| crystal | space group | case | theory | remark | result |
|---|---|---|---|---|---|
| MgCdSn₂As₄(100) surface | I-4 | - | ML-r2SCAN | - | r2SCAN-calculated adsorption energy E_ads for NH₃ -1.0 eV |
| Ca₃InP₃(010) surface | P2₁/c | from the bulk band edges | ML-r2SCAN | - | ionisation energy 3.9 eV |
| Sr₂FeSbO₅ | Pnma | - | ML-r2SCAN+rVV10 | - | electron band mass 7 m_0 |
| Hf₃VC₃ | Cmcm | - | ML-PBEsol | - | room-temperature resistivity 27 μΩ cm |
| SrB₄N₅H | P2₁/c | - | ML-r2SCAN | - | hole mass 2.2 m_0 |
| 3C-SiC(100) covered by Ni₂Ga₃ | - | - | ML-r2SCAN with HSE06 band edges | this method failed a lab check | Schottky barrier Φn 0.7 eV |
| BaLaSbO₅ | P2₁/c | - | ML-r2SCAN | - | optical dielectric constant 3.8 |
| amorphous Si55Zr45 oxide | - | - | ML-r2SCAN with HSE06's shift | a learned potential made the glass; this method failed a lab check | estimated optical band gap (Tauc) 5.6 eV |
| Nd₂Gd₄B₂₄O₄₅ | P1 | - | ML-DD-r2SCANH with spin-orbit coupling | 4f levels left out | estimated bandgap energy 9.1 eV |
| Sr₂Gd₂NbHgCl₂O₇ | P1 | - | ML-r2SCAN | - | hole mass 7 m_0 |
| FrCl₄F | C2/m | - | ML-HSE06 | - | optical dielectric constant 2.8 |
| LuZnRh | P-62m | - | ML-r2SCAN | - | estimated bandgap energy 0.0 eV |
| KBaBiO₄ | I4mm | - | ML-r2SCAN | - | electron band mass 0.5 m_0 |
| AgCuSe₂ | P2/m | - | ML-r2SCAN+U | - | plasma frequency ωp 3.5 eV |
| Hf(CO3)2 | P63/mmc | (10-10) surface | ML-r2SCAN+U | - | ionisation energy 8.0 eV |
| Sc₂YN₃ | P-3m1 | Va_N⁰, at the N-rich extreme | ML-r2SCAN | - | E_form 2.8 eV |
| tetragonal Na₂HgO₂(001)/rhombohedral bismuth ferrite (11-20) interface | - | - | ML-r2SCAN+rVV10 | this method failed a lab check | ideal work of separation 0.7 J m⁻² |
| LiSr₄AcS₄(100) surface | Pban | - | ML-r2SCAN | - | E_surf 0.5 J m⁻² |
| amorphous Si11Sb16Te69S4 | - | - | ML-r2SCAN+rVV10 | a learned potential made the glass | density (d) 5.3 g cm⁻³ |
| α-Ga₂O₃(0001) covered by dicalcium nitride | - | - | ML-r2SCAN with HSE06 band edges | this method failed a lab check | Schottky barrier Φn 0.0 eV |
| CaLa₂YS₄ | P2/m | - | ML-PBEsol | - | shear modulus μ 46 GPa |
| amorphous Ca31La69 | - | - | ML-r2SCAN | a learned potential made the glass; the modulus is about 15% above a fully relaxed glass's | modulus of elasticity in tension 23 GPa |
| ZnMgS2 | R3m | - | ML-HSE06+D3 | - | optical dielectric constant 4.4 |
| Cr₈Si₃H₄C₉ | P4mm | - | ML-r2SCAN | - | B0 233 GPa |